Approximate values from a learned model for real and hypothetical materials (not simulated directly).

When Ag1 Co1 Fe1 Pt1 in Pmmm is calculated with ML-r2SCAN meta-GGA, the elastic constant C12 is 148 GPa.
We ran ML-r2SCAN+rVV10 with HSE06 band edges on zircon-type TaBO4(100) grown on tetragonal CdAs2(110) and found that its conduction-band offset (film minus the substrate) is 0.4 eV.